Surrogate-model predictions for materials that may not exist.

[ML-r2SCAN+rVV10] Sr(PF6)2 [P-4m2], (112) surface: surface energy per unit area = 0.2 J/m2
[ML-r2SCAN meta-GGA] BaRuIrO6 [P312], (0001) surface: surface energy per unit area = 0.8 J/m2
[ML-r2SCAN meta-GGA] KWF3 [P6_3/mmc, #194], (10-12) surface: surface energy per unit area = 0.4 J/m2
[ML-r2SCAN meta-GGA] Pd4GaAs [Pnma, #62], (100) surface: surface energy per unit area = 1.2 J/m2
[ML-r2SCAN meta-GGA] La8Ge5S [I-4, #82], (100) surface: surface energy per unit area = 0.9 J/m2
[ML-r2SCAN meta-GGA] CeTh4O10 [R-3m, #166], (10-11) surface: surface energy per unit area = 1.0 J/m2
[ML-r2SCAN meta-GGA] Tl5LaS4 [Immm], (121) surface: surface energy per unit area = 0.2 J/m2
[ML-r2SCAN+rVV10] IrVSe4 [Cm, #8], (041) surface: surface energy per unit area = 0.5 J/m2